Output of a DFT surrogate for real and hypothetical materials (not calculations).

HfZr7Sc7Ga8Ni7 (R-3m) | ML-r2SCAN | estimated bandgap: 0.00 eV
PtTe2/AlP (001) | ML-r2SCAN | specific interfacial energy: 0.71 J m-2
crystalline W3AlN4/a-HfO2 | ML-r2SCAN (remark: a learned potential made the glass) | unrelaxed interfacial separation energy per unit area: 2.11 J m-2
Ta (tantalum metal) (#191), dilute Ir impurity | ML-r2SCAN | heat of solution with respect to the pure elemental solute: -1.74 eV